Learned estimates of DFT results for materials that may not exist.

* C$_{9}$H$_{10}$ZnNO$_{2}$ (P2$_{1}$): ML-r2SCAN+rVV10 compression modulus 14 GPa
* NbPdB (Cmcm): ML-r²SCAN compression modulus 241 GPa